Compound & Functional & Remark & E_F − E_v at the interface [eV] \\
\hline
cubic SrF2 (111) covered by cubic TiRu (100) & ML-r2SCAN+rVV10 with HSE06 band edges & this method failed a lab check & 7.05 \\
P63/mmc VP(10-10) on P-4m2 InGaP2(100) [zincblende (110)] & ML-r2SCAN+rVV10 with HSE06 band edges & this method failed a lab check & 1.03 \\
tetragonal ZnAl2Se4 (001) covered by hexagonal CrSb (0001) & ML-r2SCAN+rVV10 with HSE06 band edges & this method failed a lab check & 1.91 \\
cubic Cs2ZrCl6 (110) covered by hexagonal Pt2B (0001) & ML-r2SCAN+rVV10 with HSE06 band edges & this method failed a lab check & 3.75 \\
Fm-3m Cu(100) on Fd-3m Ge(100), fit 3 & ML-r2SCAN+rVV10 with HSE06 band edges & this method failed a lab check & 0.03 \\
SiC (100) (F-43m) covered by cubic Co2FeAl (110) & ML-r2SCAN+rVV10 with HSE06 band edges & this method failed a lab check & 1.70 \\
P213 RhSi(111) on F-43m AlAs(110) & ML-r2SCAN+rVV10 with HSE06 band edges & this method failed a lab check & 0.99 \\
C2/m Ni3Sn4(100) on R-3c Al2O3(0001) & ML-r2SCAN+rVV10 with HSE06 band edges & this method failed a lab check & 3.75 \\
tetragonal Ga2AsP (100) [zincblende (110)] covered by tetragonal Ti5Te4 (110), fit 2 & ML-r2SCAN+rVV10 with HSE06 band edges & this method failed a lab check & 0.74 \\
tetragonal SrS2 (100) covered by cubic YMg (100) & ML-r2SCAN+rVV10 with HSE06 band edges & this method failed a lab check & 1.57 \\
orthorhombic PdSe2 (001) covered by rhombohedral PtCoO2 (01-12) & ML-r2SCAN+rVV10 with HSE06 band edges & this method failed a lab check & 0.35 \\
rhombohedral CaPtF6 (01-12) covered by rhombohedral LiPb (01-12) & ML-r2SCAN+rVV10 with HSE06 band edges & this method failed a lab check & 3.68 \\
cubic BAs (110) covered by cubic Mo (110) & ML-r2SCAN+rVV10 with HSE06 band edges & this method failed a lab check & 0.60 \\
trigonal Ba5Nb4O15 (0001) covered by cubic TmAu (111) & ML-r2SCAN+rVV10 with HSE06 band edges & this method failed a lab check; 4f levels left out & 3.68 \\
rhombohedral LaAlO3 (10-14) covered by orthorhombic TiSi (001) & ML-r2SCAN+rVV10 with HSE06 band edges & this method failed a lab check & 4.08 \\
Pm-3n Nb3Te(100) on P-3m1 CaMg2As2(0001) & ML-r2SCAN+rVV10 with HSE06 band edges & this method failed a lab check & 1.20 \\
hexagonal BN (0001) covered by hexagonal PtSn (10-10) & ML-r2SCAN+rVV10 with HSE06 band edges & this method failed a lab check & 2.67 \\
trigonal La2O3 (0001) covered by hexagonal Ti5Si3 (10-10) & ML-r2SCAN+rVV10 with HSE06 band edges & this method failed a lab check & 4.23 \\
cubic ZnGa2O4 (110) covered by hexagonal Ti (0001) & ML-r2SCAN+rVV10 with HSE06 band edges & this method failed a lab check & 4.00 \\
Ccce AuSn4(010) on I4/mmm Sr4P2O(001) & ML-r2SCAN+rVV10 with HSE06 band edges & this method failed a lab check & 1.16 \\
Pm-3m LuMg(100) on P21/c Ba2TiO4(001), fit 2 & ML-r2SCAN+rVV10 with HSE06 band edges & this method failed a lab check & 4.73 \\
cubic ThO2 (111) covered by cubic LaCd (100) & ML-r2SCAN+rVV10 with HSE06 band edges & this method failed a lab check & 4.80 \\
Pnma PtGe(001) on P-3m1 BaMg2P2(0001) & ML-r2SCAN+rVV10 with HSE06 band edges & this method failed a lab check & 1.20 \\
I4/mmm MoSi2(001) on Pnma LaAsTe(001) & ML-r2SCAN+rVV10 with HSE06 band edges & this method failed a lab check & 0.35 \\
Fm-3m Au(111) on I4/mmm SrO2(001) & ML-r2SCAN+rVV10 with HSE06 band edges & this method failed a lab check & 1.61 \\
tetragonal PbF4 (001) covered by cubic SmRh (110) & ML-r2SCAN+rVV10 with HSE06 band edges & this method failed a lab check; 4f levels left out & 3.95 \\
rhombohedral Te4O9 (0001) covered by cubic Au (111), fit 2 & ML-r2SCAN+rVV10 with HSE06 band edges & this method failed a lab check & 2.87 \\
orthorhombic ZrO2 (100) covered by cubic HoTl (111) & ML-r2SCAN+rVV10 with HSE06 band edges & this method failed a lab check; 4f levels left out & 4.65 \\
R-3c Ti2O3(01-12) on Fm-3m Ba2MgWO6(110) & ML-r2SCAN+rVV10 with HSE06 band edges & this method failed a lab check & 3.93 \\
cubic CaSe (100) covered by rhombohedral Bi (01-12), fit 2 & ML-r2SCAN+rVV10 with HSE06 band edges & this method failed a lab check & 1.27 \\
rhombohedral NaYS2 (10-14) covered by orthorhombic ZrPtGe (001) & ML-r2SCAN+rVV10 with HSE06 band edges & this method failed a lab check & 2.49 \\
monoclinic HfS3 (001) covered by hexagonal LaCu2 (10-11) & ML-r2SCAN+rVV10 with HSE06 band edges & this method failed a lab check & 1.89 \\